La8GaIrRh4 (space group R3m) by ML-DFT (r2SCAN) → imaginary part of the dielectric constant due to interband transitions at 1 eV 32
orthorhombic Co3PRh3 (space group Cmmm, No. 65) by ML-DFT (r2SCAN) → imaginary part of the dielectric constant due to interband transitions at 1 eV 48